Al2TiSi in P42/n; ML-r²SCAN; density 3.52 g/cm³
Cs18YSn6Ge2Pd7 in P-1; ML-r²SCAN; Young's modulus 14.3 GPa
RbSiBO4 in I-4; ML-r²SCAN; electron polaron binding 175 meV
Ti5Zn12Cu5Pd10 in Ama2; ML-r²SCAN; mean sound speed 2.70 km/s
BaBi2Te4 in R-3m; ML-r2SCAN+rVV10; highest longitudinal phonon frequency at gamma 150 cm-1
Sr6Bi3Te16As5 in Amm2; ML-r2SCAN+rVV10; elastic constant (C13) 21 GPa
Sr4CaSi3 in I4/mcm; ML-r²SCAN; interband ε2 (1 eV) 5.6
BaZnAl3 in I4mm; ML-r²SCAN; resistivity times mean free path along best axis 15.8 ×10⁻¹⁶ Ω m²
RbMg4As3 in P4/mmm; ML-r²SCAN; estimated least direct gap slope with log volume -0.13 eV
Fm-3m CaS(100)/Pbcn CaNb2O6(100) interface; ML-r2SCAN+rVV10 with HSE06 band edges; conduction offset (film less substrate) 0.06 eV
P213 OsSi(110) on Fm-3m Ir(100); ML-r2SCAN+rVV10; shortest distance across 2.38 Å
PtBa(SO4)2 in C2/m; ML-r2SCAN shifted to the HSE06 gap; direct absorption at 589 nm 0.0 per μm
Y2NiSiO6 in Pnma; ML-r2SCAN+U; distance to the next conduction band of its spin 0.01 eV
Sr4Ba3F14 in P-62m; ML-r2SCAN shifted to the HSE06 gap; onset of direct absorption at 10 per μm 9.79 eV
Ir2TiSi in Fmm2; ML-r²SCAN; permittivity at 633 nm (ε2) 23.4
Pd6SbTe2 in I4mm; ML-r²SCAN; resistivity times mean free path along worst axis 55 ×10⁻¹⁶ Ω m²